Estimates from a network trained on simulations (not simulated directly):

ML-DFT (r2SCAN) gives orthorhombic Ba₂MgCu (Amm2) a predicted band gap of 0.00 eV.

ML-DFT (r2SCAN) predicts that orthorhombic Ca₃LaGa₁₂Co₁₆Ag₄ (Ima2) has a shear modulus of 49.0 GPa.

ML-DFT (r2SCAN) predicts that a (101) slab of tetragonal Ca₂AgIn₈ (P4/mmm) has a work function of 3.72 eV.

ML-r2SCAN+rVV10 gives a cubic LiZn(100)/hexagonal Zn(0001) stack (remark: this method failed a lab check) a work of separation of 1.59 J/m².

ML-r2SCAN+rVV10 with HSE06 band edges gives Pm-3m ScAl3(110) on Immm Na2PtO2(001), fit 2 (remark: this method failed a lab check) an electron barrier of 0.74 eV.

ML-DFT (PBEsol) gives a (0001) slab of hexagonal YAl₃N₄ (P6₃mc) an ionization potential of 3.55 eV.

ML-HSE06 on a learned potential's paths predicts that interstitial Cu (Cuᵢ) diffusion in orthorhombic Cu₂SrSiSe₄ (Pmn2₁) (ion charge: 1, path: the easiest) has a migration barrier of 0.15 eV.

ML-DFT (r2SCAN) predicts that a-SiO₂/(Sc,Sm)O_x/a-HfO₂ (Sc:Sm = 50:50 in the interlayer) (remark: a learned potential made the glass; this method failed a lab check; the HfO2 is largely crystalline) has a threshold shift of -0.325 V.

ML-r2SCAN+rVV10 predicts that a-(Ti₀.₇₂Hf₀.₂₈)O₂ (remark: a learned potential made the glass) has a Young's modulus of 131 GPa.

an ML model of the study of a defect (r2SCAN+rVV10, against HSE06's band edges) predicts that Li on Zn's site in Zn(N3)2 (P21/c) (remark: further charges may be stable) has a defect's formation energy in mid-gap, under the growth that favours it of 0.04 eV.

ML-DFT-LDA gives orthorhombic La₃Zr₂N₄ (Pmn2₁) a bulk modulus of 139 GPa.

ML-r2SCAN+U gives orthorhombic Ca₃CrO₆ (Cmc2₁) a bulk modulus of 65 GPa.

ML-DFT (r2SCAN) gives monoclinic CsSrDySe₃ (P2₁/c) (remark: 4f levels left out) a predicted band gap of 2.41 eV.

ML-r2SCAN+rVV10 with HSE06 band edges gives a Ni(111) contact to 1L MoSe₂ (remark: this method failed a lab check) an electron barrier of 0.82 eV.

ML-r2SCAN+rVV10 gives amorphous germanium-tellurium-selenium-sulfur (15 at.% Ge, 39 at.% Te, 17 at.% Se and 29 at.% S) (remark: a learned potential made the glass) a Young's modulus of 16.6 GPa.

ML-r2SCAN+U predicts that trigonal YNiTcO₆ (P312) has a hole mass of 4.4 m_e.

ML-HSEsol gives monoclinic In₃AsP₂ (Cc) a static permittivity of 12.7.

ML-DFT (r2SCAN) predicts that Sr2PdAg3Ga4 (P-4m2) has a shear modulus of 19.1 GPa.

ML-DFT (r2SCAN) gives trigonal MnNb₃Zn₂₈Ag₇ (P3m1) a predicted band gap of 0.00 eV.

ML-hybrid DFT (HSE06) gives tetragonal KLiAl₂Te₄ (P4/mcc) a predicted band gap of 2.27 eV.

ML-r2SCAN+U gives a (011̄5) slab of rhombohedral SrNi₂(PO₄)₂ (R3̄) (from the bulk band edges) an ionization potential of 7.82 eV.

ML-DFT (r2SCAN) predicts that monoclinic YCu₁₅Ge₇Se₁₄S₉ (Pc) has a static permittivity of 13.4.

ML-DFT (r2SCAN) gives rhombohedral Co₂MoAl (R3m) a shear modulus of 104 GPa.

ML-DFT (r2SCAN) predicts that a TiGe₂/AlGaN₂(0001) Schottky junction has an interface energy of 1.07 J/m².

ML-r2SCAN+rVV10 with HSE06 band edges predicts that Mo(110) on SnO2(100) (rutile structure) has an electron barrier of -0.50 eV.

ML-r2SCAN+rVV10 with HSE06 band edges predicts that CuPd(110) on SrMoO4(112) (scheelite structure) has an electron barrier of 1.37 eV.

ML-r2SCAN+rVV10 gives a (101̄0) slab of hexagonal KSrP (P6₃/mmc) an ionization potential of 2.20 eV.

ML-DFT (r2SCAN) predicts that rhombohedral BaBi₂Te₂Se₂ (R3m) has a bulk modulus of 27.3 GPa.

ML-DFT (r2SCAN) predicts that orthorhombic Hf₇Ta₉O₃₂ (Fmm2) has an energy of formation of -3.25 eV per atom.

ML-DD-RSH-CAM gives a substitutional Zr impurity at the Er site in orthorhombic ErCuS₂ (Pnma) (remark: further charges may be stable; 4f levels left out) a transition level above valence band (+1/0) of 2.12 eV.

ML-r2SCAN+rVV10 gives an orthorhombic Ba₃P₄(100)/rock-salt NiO(100) stack (remark: this method failed a lab check) a work of separation of 0.85 J/m².

ML-DFT (r2SCAN) gives a (001) slab of tetragonal TaAu (P4/nmm) a work function of 4.67 eV.